# Learned estimates of DFT results for possibly hypothetical materials

amorphous Zn46Sr24Al22In8 oxide by ML-r2SCAN+rVV10 (remark: a learned potential made the glass) -> formation energy -2.38 eV/atom